monolayer Bi2Se3 on Pb(110) was studied in ML-r2SCAN+rVV10 with HSE06 band edges (remark: this method failed a lab check), where its E_c − E_F at the interface equals -0.8 eV.
single-layer PbI2 on a Ti3C2Cl2 electrode was studied in ML-r2SCAN+rVV10 with HSE06 band edges (remark: this method failed a lab check), where its E_c − E_F at the interface equals 0.4 eV.